# A fitted model's guesses

When Cu5Ga2S7 in C2 is calculated with ML-r²SCAN, the total solar absorptance of an opaque surface is 64.9 %.

We ran ML-r²SCAN on VNi5Si4 in P4/mmm and found that its degree of spin polarisation at the Fermi energy is 2 %.

When PbTi6Sb in P4/mmm is calculated with ML-r²SCAN, the ε2^inter(1.25 eV) is 29.8.

When Bi6GeTe10 in P21 is calculated with ML-r²SCAN+rVV10, the elastic tensor component C12 is 15 GPa.

We ran ML-r²SCAN on Fe22Cu3Ni2Pd9 in Fm-3m and found that its R(633 nm) is 59.9 %.

We ran ML-r²SCAN on Ba2Ag3CuV4 in P-4m2 and found that its bulk resistivity times mean free path along the axis where the product is largest is 64 ×10⁻¹⁶ Ω m².

We ran ML-r²SCAN on Zr4Se2SbTe in P-6m2 and found that its λ at the reflectance dip is 447 nm.

We ran ML-r²SCAN on Y3Nb2In3 in P-62m and found that its Poisson's ratio ν is 0.296.

When wurtzite-stannite copper zinc silicon sulfide (T/K = 300) is calculated with ML-r²SCAN, the 50% thermal conductivity accumulation frequency is 39.6 cm⁻¹.

When TiAsS4 in P-1 is calculated with ML-r²SCAN+U shifted to the HSE06 gap, the refractive index n in the crystallographic c direction at λ = 589 nm is 2.98.

We ran ML-r²SCAN+rVV10 on CaLaCuSb2 in Pnnm and found that its total solar absorptance of an opaque surface is 56.9 %.

When CaCoAgGa2 in P4/mmm is calculated with ML-r²SCAN, the ε2^inter(3 eV) is 15.4.

We ran ML-r²SCAN on YZr5AgPd9Au in I-4m2 and found that its imaginary dielectric function ε2(633 nm) is 14.2.

We ran ML-r²SCAN on TiVZn10Fe6Ir6 in P21 and found that its R(633 nm) is 58.0 %.

When ordered Hg0.8Zn0.2I2 in R-3m is calculated with ML-r²SCAN+rVV10, the cell volume per atom is 38.1 Å^3/atom.

We ran ML-r²SCAN+rVV10 on Li2Dy2Pd7Se6S2 in R3m and found that its elastic tensor component C11 is 122 GPa.